# Properties predicted by machine learning (not calculations)

| crystal | method | remark | result |
|---|---|---|---|
| In0.5625Al0.4375As0.125P0.875/In0.375Al0.625P on GaAs(001) | ML-HSE06 + spin-orbit coupling | this method failed a lab check | valence band offset of In0.5625Al0.4375As0.125P0.875 with respect to In0.375Al0.625P 0.21 eV |
| GaAs/ZnxMg1−xSe (x = 0.8125), pseudomorphic on GaAs(110) | ML-HSE06 + spin-orbit coupling | this method failed a lab check | valence band offset of GaAs with respect to Zn0.8125Mg0.1875Se 1.10 eV |
| In0.6875Ga0.3125As/In0.25Al0.75As0.875Sb0.125 on Zn0.625Cd0.375Se(001) | ML-HSE06 + spin-orbit coupling | this method failed a lab check | valence band offset of In0.6875Ga0.3125As with respect to In0.25Al0.75As0.875Sb0.125 0.29 eV |
| ZnSe1−xTex (x = 0.1875)/AlAs1−xPx (x = 0.5), pseudomorphic on GaAs(001) | ML-HSE06 + spin-orbit coupling | this method failed a lab check | valence band offset of ZnSe0.8125Te0.1875 with respect to AlAs0.5P0.5 0.11 eV |